Surrogate-model predictions

surrogate HSE06 run on monoclinic HfO2, Ta atom occupying a Hf site next to a Na_i interstitial (remark: shallow levels aren't counted) finished: thermodynamic charge transition level (+2/+1) from the valence band = 4.25 eV
ML-predicted HSE06 run on rutile GeO2, interstitial B atoms in charge state +1 finished: diffusion barrier = 1.34 eV
ML-HSE06 run on MgO (Fm-3m), extra, interstitial hydrogen atom beside indium replacing a magnesium atom finished: binding energy of the -1 complex = 0.44 eV
estimated HSE06 run on beta-Si3N4 (P63/m), O occupying one N site and the Zr_Si substitutional defect side by side (remark: shallow levels aren't counted) finished: location of ε(-1/-3) above the valence band edge = 4.64 eV
ML-estimated HSE06 run on germanium, Sb on Ge's site next to interstitial Cu finished: binding energy (positive if they attract) (Sb_Ge(+1) + Cu_i(+1) + 2 e⁻ → Sb_Ge–Cu_i(0)) = -0.11 eV
ML-estimated HSE06 run on alpha-Al2O3, Zr_Al-N_i complex finished: binding energy (positive if they attract) (Zr_Al(+1) + N_i(-1) → Zr_Al–N_i(0)) = 1.54 eV
ML-predicted r2SCAN run on Co, P_Co with a neighbouring V_Co, hcp finished: kinetic barrier to long-range diffusion = 0.88 eV
ML-HSE06 run on wurtzite GaN, nearest-neighbor pair of Sr substituting for Ga and substitutional Mn on the Ga sublattice finished: equilibrium binding energy at mid-gap = 0.43 eV
ML-predicted HSE06 run on cubic InP (F-43m), nearest-neighbour pair of the Cr interstitial and the F_P substitutional defect finished: binding energy (positive if they attract) (between neutral defects) = 0.99 eV
surrogate HSE06 run on SiC (F-43m), O on the Si site paired with a Si vacancy carrying total charge -2, 3C finished: migration barrier = 5.13 eV
ML-HSE06 run on zircon, ZrSiO4, Lu substituting for Si as a nearest neighbour of the Cl-on-O substitution (remark: shallow levels aren't counted) finished: energy of the 0/-2 transition above the valence band top = 5.99 eV
surrogate HSE06 run on baddeleyite (ZrO2), In_Zr-Na_Zr pair finished: binding energy when E_F lies at the conduction band's bottom = -0.44 eV
estimated HSE06 run on HfSiO4 (I41/amd), Cd_Si substitution paired with a Mn_i interstitial finished: binding energy (positive if they attract) (Cd_Si(-2) + Mn_i(-1) → Cd_Si–Mn_i(-3)) = -0.34 eV
surrogate r2SCAN run on AlN, Fe on Al moving with a neighbouring V_Al in the -2 charge state, wurtzite finished: kinetic barrier to long-range diffusion = 2.5 eV
ML-estimated HSE06 run on β-Ga2O3 (C2/m), 1NN complex of one N atom in place of a host O atom with the O interstitial finished: binding energy (positive if they attract) (between neutral defects) = 0.65 eV
ML-predicted HSE06 run on wurtzite ZnO (P63mc), phosphorus replacing an oxygen atom paired with zirconium replacing a zinc atom (remark: shallow levels aren't counted) finished: +3/+2 transition level relative to the CBM (downward) = 2.37 eV
ML-predicted HSE06 run on tetragonal SrTiO3, single Ti vacancy in the first coordination shell of substitutional Ge on the Ti site finished: binding energy (positive if they attract) (Fermi level at the host's own trapped hole's level) = 0.07 eV
ML-predicted r2SCAN run on SnO2 (P42/mnm), vacancy-mediated Ge diffusion, rutile, on Sn's site, paired with a vacancy of Sn, charge -4 finished: migration barrier = 2.27 eV
ML-estimated HSE06 run on SiGe, ordered as zinc blende (the real alloy is random), B_Ge-Li_Si complex finished: binding energy (positive if they attract) (B_Ge(-1) + Li_Si(0) → B_Ge–Li_Si(-1)) = 0.35 eV
ML-HSE06 run on elemental silicon, defect pair of a vanadium interstitial defect and a carbon interstitial defect (remark: shallow levels aren't counted) finished: acceptor level (-/0) above Ev = 1.06 eV
surrogate HSE06 run on wurtzite BeO (P63mc), Br_O-Cl_O pair finished: complex binding energy with E_F at mid-gap = -0.34 eV
ML-predicted HSE06 run on Hf0.5Zr0.5O2 in hafnia's polar orthorhombic form, with Hf and Zr in alternate (001) planes, Be on Hf's site next to a vacancy of Hf finished: fixed-charge binding energy for Be_Hf(-2) + v_Hf(-2) → Be_Hf–v_Hf(-4) = 0.53 eV
ML-estimated r2SCAN run on BN, Pd interstitial [+2], hexagonal finished: migration barrier = 0.4 eV
estimated HSE06 run on diamond, P_C substitutional defect with interstitial Cu as its nearest neighbour finished: Fermi-level-dependent binding energy at the valence band's top = -1.3 eV
surrogate r2SCAN run on zinc-blende GaAs, interstitially diffusing Lu [+3] finished: kinetic barrier to long-range diffusion = 1.55 eV
ML-predicted HSE06 run on zinc-blende BAs, Cu_B-O_As complex (remark: shallow levels aren't counted) finished: -1/-2 thermodynamic level (from VBM) = 1.72 eV
estimated r2SCAN run on WC-type TaN, W substituting N and migrating via a N vacancy finished: kinetic barrier to long-range diffusion = 4.87 eV
ML-predicted r2SCAN run on GaP, +2 state of the Ni interstitial, zinc-blende finished: migration barrier = 0.91 eV
surrogate HSE06 run on fluorite CaF2, vacancy left by a missing F atom in the first coordination shell of the Zn_Ca substitutional defect (remark: shallow levels aren't counted) finished: ε(0/-1) − E_V = 7.41 eV
surrogate HSE06 run on α-quartz SiO2 (P3221), nearest-neighbor pair of zirconium substituting for silicon and zinc replacing a silicon atom finished: binding energy for E_F pinned at mid-gap = 0.04 eV
ML-estimated HSE06 run on rutile TiO2 (P42/mnm), interstitial F atom immediately neighbouring Al at a site normally held by Ti finished: equilibrium binding energy at mid-gap = 0.05 eV
surrogate HSE06 run on c-In2O3, substitutional tungsten on the indium sublattice beside sulfur at an oxygen site finished: binding energy (Fermi level at mid-gap) = -0.51 eV